Estimates, from a fitted model

Table. ML-estimated highest phonon frequency [cm^-1].
As₂MgNi₂: 294
MoPb₂Se₅: 325
SiH₂C₂N₂O₄: 2980
BaCo₂O₅Pr: 601
Zn(PrTe2)2: 187
Ca₂Nb₂O₁₀Te: 854
K₀.₈₃Rb₀.₁₇Cl: 162
CCdS₃: 1100
Ba4Sb6Zn6SiAs2: 286
Li0.6Sn2As1.4Sb0.6: 295
AlAs₀.₈Sb₀.₂: 380
Li₂O₈W₂Zn: 906
AsNdPt: 196
Mn₃O₆S (R3): 1087
GaTeZn: 241
Co₂S₄Ti: 388
Hf₆LaN₉: 768
ErO₃Y (Pnma): 630
CNi3Yb: 572
O₈Ta₂TiZn: 880
Br₃I₃S₃Sc₃Sm: 373
N₂Nd₄O₃ (C2/c): 560
K₀.₁₁F₀.₁₅Ni₀.₂Mn₀.₈O₂.₀₅: 773
Ba₂CaCrO₆: 811
Cs₂Hf₀.₉₉Re₀.₀₁Cl₆: 320
Ca2AgIO6: 699
Cd(CSb)2: 983
Lu0.8Eu0.2H1.96N0.02: 1317
MoNF3: 1121
LaAgO2: 573
La₂Li₀.₈Cu₀.₂O₄: 674
CrSnTe3: 249